Estimated by a model fitted to DFT

estimated HSE06 predicts that the Mn-on-Ga substitution and a single Ni interstitial on neighbouring sites in wurtzite GaN (space group P63mc) has a binding energy in the neutral charge state of 1.57 eV.
ML-HSE06 predicts that interstitial Co next to interstitial Cu in HfO2 (space group Pca21) (remark: shallow levels aren't counted) has a (+3/+2) level measured from the valence band maximum of 2.56 eV.